Mg5BaGe2 [P4/mmm], (112) slab
functional: ML-r2SCAN
work function: 3.40 eV

CaPtIn [Pnma], (130) surface
functional: ML-r2SCAN+rVV10
work function: 3.55 eV